Neural-network predictions for real and hypothetical materials (not first-principles results):

Hf$_{4}$TiSnO$_{12}$ (001) surface (P2$_{1}$) / ML-r2SCAN meta-GGA / surface formation energy 1.41 J m⁻²
CsH$_{4}$F$_{5}$ (100) surface (I4$_{1}$/a), from the bulk band edges / ML-HSE06 hybrid DFT / IP 10.24 eV
V$_{6}$AuSn (010) surface (Amm2) / ML-r2SCAN meta-GGA / work function Φ 4.46 eV
La$_{4}$SiAs$_{2}$Se (P2/m), (As_Si + Si_As) defect complex, charge: 0 / ML-r2SCAN+rVV10 / energy required to interchange two atoms on nearby lattice sites -0.09 eV